Rough figures, taken from calculations and perturbed at random.

Next is Pt migration by the vacancy mechanism in Nb (Im-3m, bcc, on Nb's site, paired with a vacancy of Nb), where approximate r2SCAN meta-GGA puts the vacancy formation energy at about 2.53 eV.
Our approximate r2SCAN+rVV10 with HSE06 band edges estimate of the electron injection barrier for the Sr (111)/La2O3 (0001) (A-type sesquioxide type) interface is about 0.66 eV.
In the approximate r2SCAN meta-GGA description of the Ag-F pair (Ag_Zn–F_O) in ZnO, the lowest energy found relative to the nearest-neighbour configuration for defects 3.79 Å apart in charge state 0 is about 0.53 eV.
As for vacancy-assisted diffusion of substitutional Hf on Ti sites in anatase TiO2 (charge state -4) (remark: The r2SCAN search in 216 sites also met a path whose top is at only about 2.3 eV), the upper-bound migration barrier for 3D percolation with approximate r2SCAN meta-GGA comes out at about 2.8 eV.
[approximate r2SCAN meta-GGA] The (+1/0) charge transition level above the VBM for the B-H pair (B_Si–H_i) in hafnon (HfSiO4) is 0.5 eV.
System: LaOBr on Ca(OH)2; functional: approximate r2SCAN+rVV10 with HSE06 band edges; CBM of the top layer relative to the bottom layer: -1.64 eV.
The predicted (+1/0) charge transition level above the VBM for the Ti-Y pair (Ti_Hf–Y_Zr) in HfZrO4 (Pc, ordered arrangement of the alloy atoms) (remark: the host may rearrange around Ti_Hf–Y_Zr(+1)), using approximate r2SCAN meta-GGA, is -0.31 eV.
Modelling interstitial C diffusion in zircon-type ZrSiO4 (charge state -2) with approximate r2SCAN meta-GGA, one finds that the E_mig along [1 0 0] is about 1.7 eV.
Q: What is the approximate HSE06 hybrid DFT E_b (neutral defects, positive means attraction) for the vacancy-H pair (V_Ga–H_i) in GaN? A: about 4.69 eV.
Based on approximate HSE06 hybrid DFT, the E_b (E_F at midgap, positive means attraction) for the Hf-vacancy pair (Hf_In–V_O) in bixbyite In2O3 (Ia-3) is estimated at -1.13 eV.
For the E_b (neutral defects, positive means attraction) of interstitial H next to interstitial N in diamond cubic Si (Fd-3m), approximate HSE06 hybrid DFT yields 2.6 eV.
Estimated CBM of the film relative to the substrate for the LaCrO3 (001)/rhombohedral LaAlO3 (10-14) interface (approximate r2SCAN+rVV10 with HSE06 band edges): -0.36 eV.
